A fitted model's guesses (not calculations):

Sc3ZnAl intermetallic (R-3m, #166) | ML-PBEsol with spin–orbit coupling | intrinsic resistivity at 300 K 72 μΩ·cm
BaxPb1−xSnO3 (x = 0.5)/CaHfO3 (substrate: Ba0.5Ca0.5TiO3(001)) | an ML model of a dielectric-dependent hybrid with spin–orbit coupling (remark: this method failed a lab check) | valence band offset ΔE_v (positive if lower in CaHfO3) 0.47 eV
Mg3Be6Zn3Te4Se4S4 (P-1, #2) | ML-r2SCAN+rVV10 | estimated E_gap 2.69 eV
TiTa5V2 intermetallic (I4/mmm, #139) | ML-r2SCAN | free-carrier plasma frequency 4.55 eV
amorphous Hf54Mg35Ti11 oxynitride with 44% N | ML-r2SCAN (remark: a learned potential made the glass) | low-frequency dielectric constant 20.7
strontium lead iodide Sr2PbI6 (C2/m, #12) | ML-r2SCAN+rVV10 | hole eff. mass 1.43 m0
(010) NaNi17CuIn36Sn5 surface (P1, #1) | ML-RPBE | sulfur adsorption energy calculated with the RPBE functional -0.92 eV
amorphous Ti54Co46 oxynitride with 46% N | ML-r2SCAN (remark: a learned potential made the glass) | low-frequency dielectric constant 27.8
yttrium silver selenide YAgSe2 (P212121, #19), Zr incorporated on the Y sublattice | ML-HSE06 (remark: further charges may be stable) | ε(−1/0) − E_v 1.98 eV
Ba7RaPr8N8O8 (R3m, #160) | ML-r2SCAN | effective mass of electrons 0.60 m0
Fe2Ni8Sb3As2 (I-43m, #217) | ML-r2SCAN | E_f -0.10 eV atom⁻¹
NiSn(CN)6 (Fm-3m, #225) | ML-HSE06 | ion-clamped dielectric constant 2.51
TiGeO4 (Ibam, #72) | ML-r2SCAN, quasi-harmonic to first order | r²SCAN orientation-averaged coefficient of linear thermal expansion at 300 K 2.2 ppm/K
Cu2BeGeSe4 (I-4) | ML-r2SCAN, quasi-harmonic to first order | r²SCAN orientation-averaged coefficient of linear thermal expansion at 300 K 10.0 ppm/K
Sn2GeP4 (Pnma), (211) surface, from the bulk band edges | ML-HSE06 | valence band maximum below the vacuum level 5.44 eV
amorphous Ga2Ge2O7 on Si | ML-r2SCAN with hybrid band edges (remark: a learned potential made the glass; this method failed a lab check) | conduction band offset ΔE_c (positive if lower in Si) -0.13 eV
silver manganese chromium sulfide Ag2MnCr2S6 (C2/m, #12), calculated at 300 K | ML-r2SCAN | κ_lat without phonon-isotope scattering 6.3 W/(m·K)
PbZrxSn1−xO3 (x = 0.75)/KNbO3 (substrate: LaScO3(001)) | an ML model of a dielectric-dependent hybrid with spin–orbit coupling (remark: this method failed a lab check) | valence band offset ΔE_v (positive if lower in KNbO3) 0.55 eV
monolayer Bi2Te3 on Hf(10-10) | ML-r2SCAN+rVV10 with HSE06 band edges (remark: this method failed a lab check) | n-type SBH -0.55 eV
MoN2 (R3m), interstitial H | ML-HSE06 (remark: further charges may be stable) | ε(−1/0) − E_v 1.55 eV
vanadium zirconium carbide V3ZrC4 (Im-3m, #229) | ML-r2SCAN | modulus of elasticity in shear 202 GPa
orthorhombic scandium molybdate | ML-HSE06 | ε_s 8.6
neodymium aluminate (Pm-3m, #221) | ML-r2SCAN | hole eff. mass 1.44 m0
Pm-3n Nb3Ge(110) on Fddd TiSi2(111) | ML-r2SCAN+rVV10 (remark: this method failed a lab check) | work of separation 4.37 J m-2